Estimated by a model fitted to DFT

Within ML-HSE06, Se on Si's site next to interstitial Ni in 4H-SiC is found to have a binding energy (positive if they attract) (Se_Si(0) + Ni_i(0) → Se_Si–Ni_i(0)) of 0.74 eV.
Within ML-HSE06, substitutional N on the B site immediately neighbouring a single Ag atom replacing B in bulk hexagonal BN is found to have a binding energy associated with Ag_B(-2) + N_B(0) → Ag_B–N_B(-2) of 1.06 eV.
The first-neighbour pair formed by substitutional O on the P site and Re at a site normally held by Ga in zinc-blende GaP was studied in ML-estimated HSE06, where its binding energy (positive if they attract) (O_P(0) + Re_Ga(0) → O_P–Re_Ga(0)) equals 0.88 eV.
The O_C-F_i pair in C [Fd-3m] was studied in estimated HSE06, where its binding energy evaluated at mid-gap equals 3.18 eV.